## BaLi5NbO6 (P-6)
ML-DFT (r2SCAN) results
remark: without LO-TO splitting
top optical phonon: 752 cm-1

## monoclinic LiBaBS₃ (Cc)
ML-HSEsol results
remark: without LO-TO splitting
top optical phonon: 890 cm-1

## monoclinic Pb₅S₂Cl₆ (C2/m)
ML-r²SCAN+rVV10 results
remark: without LO-TO splitting
top optical phonon: 289 cm-1

## RaLuAlSe4 (P-1)
ML-r²SCAN+rVV10 results
remark: without LO-TO splitting
top optical phonon: 397 cm-1

## rhombohedral Ac₂LuBiO₆ (R3̄)
ML-r²SCANh results
remark: without LO-TO splitting
top optical phonon: 617 cm-1

## tetragonal LaCd₂Ge₂ (I4/mmm)
ML-DFT (r2SCAN) results
remark: without LO-TO splitting
top optical phonon: 215 cm-1

## monoclinic AlP₂ (P2₁/c)
ML-DFT (r2SCAN) results
remark: without LO-TO splitting
top optical phonon: 507 cm-1

## tetragonal BaSr₃LiV₃Si₄O₁₇ (P4̄2m)
ML-r²SCAN+U results
remark: without LO-TO splitting
top optical phonon: 1035 cm-1

## orthorhombic SrNiTi₂O₆ (Cmcm)
ML-r²SCANh results
remark: without LO-TO splitting
top optical phonon: 852 cm-1

## C9H19O5P (C2/m)
ML-r²SCAN+U results
remark: without LO-TO splitting
top optical phonon: 3180 cm-1

## monoclinic In₂GeTe₆ (C2/c)
ML-r²SCAN+rVV10 results
remark: without LO-TO splitting
top optical phonon: 232 cm-1

## monoclinic Na₃LiPb₂O₆ (C2)
ML-DFT (r2SCAN) results
remark: without LO-TO splitting
top optical phonon: 520 cm-1